Learned estimates of DFT results for real and hypothetical materials (not simulated directly)

[ML-r²SCAN] AlO₆SbZr (space group P4₂nm) (remark: without LO-TO splitting): maximum zone-center phonon frequency (no LO-TO splitting) = 805 cm-1
[ML-r²SCAN] HfO₃Sr₂ (space group Immm) (remark: without LO-TO splitting): maximum zone-center phonon frequency (no LO-TO splitting) = 560 cm-1